Learned estimates of DFT results for known or invented materials (not simulated directly)

Neutral V(Sc) in ScAu3Zn2 in P-3m1, #164 (Sc-rich growth conditions) was studied in ML-DFT-r2SCAN, where its energy of formation equals 2.38 eV.